## orthorhombic CrAsO4 (space group Cmmm)
ML-r2SCAN+U results
remark: without LO-TO splitting
highest optical phonon frequency at Γ: 808 cm-1

## tetragonal AlInAg2Te4(0 0 1) surface (space group I-42m), from the bulk band edges
ML-HSE06 results
ionisation energy: 5.07 eV

## amorphous B0.6Ge0.4O0.71N0.66
ML-r2SCAN+rVV10 results
remark: a learned potential made the glass
density ρ: 2.99 g/cm^3

## ruthenium(10-11)–1L bismuth oxybromide interface
ML-r2SCAN+rVV10 with HSE06 band edges results
remark: this method failed a lab check
n-type Schottky barrier: -0.49 eV

## monolayer MoSe2 on VS2
ML-r2SCAN+rVV10 results
work of separation without relaxation: 0.35 J/m²

## P42/mnm IrO2(100) on Pnma LaLuO3(100)
ML-r2SCAN+rVV10 with HSE06 band edges results
remark: this method failed a lab check
n-type Schottky barrier: 3.99 eV

## cesium fluoride (100) grown on cubic tantalum nitride (100)
ML-r2SCAN+rVV10 results
remark: this method failed a lab check
work of separation: 0.67 J/m²

## iridium ditelluride–1L hafnium diselenide interface
ML-r2SCAN+rVV10 with HSE06 band edges results
remark: this method failed a lab check
n-type Schottky barrier: 0.30 eV

## Na2AgSb (space group Cmcm), (131) surface
ML-r2SCAN+rVV10 results
surface energy γ: 0.53 J/m²

## cubic HfPtNi2(1 1 0) surface (space group Fm-3m)
ML-r2SCAN results
workfunction: 4.41 eV

## ruthenium(0001)/B-terminated aluminium diboride-structured magnesium diboride (10−14)
ML-r2SCAN+rVV10 results
remark: this method failed a lab check
work of separation: 3.59 J/m²

## monoclinic Mo2TiScYS8O3 (space group Cc)
ML-HSE06 results
high-frequency dielectric constant: 7.05